Surrogate-model predictions

{"compound": "4H-SiC", "system": "complex formed by Sb substituting for Si and O substituting for C", "method": "surrogate hybrid DFT (HSE06)", "remark": "shallow levels aren't counted", "double donor level (+/2+) above E_v [eV]": 0.92}
{"compound": "monoclinic HfO2", "space_group": "P21/c, #14", "system": "complex formed by a Cu interstitial and P substituting for O", "method": "estimated hybrid DFT (HSE06)", "remark": "shallow levels aren't counted", "transition level (+/4+) above E_v [eV]": 2.01}
{"compound": "monoclinic ZrO2", "space_group": "P21/c, #14", "system": "complex formed by P substituting for O and K substituting for Zr", "method": "estimated hybrid DFT (HSE06)", "binding energy for K_Zr³⁻ + P_O⁻ ⇌ (K_Zr–P_O)⁴⁻ (positive = bound) [eV]": -0.43}
{"compound": "Al2O3", "space_group": "R-3c", "system": "W migration by the vacancy mechanism, corundum, on Al's site, paired with a vacancy of Al, charge 0", "method": "ML-predicted DFT (r2SCAN)", "migration barrier [eV]": 2.9}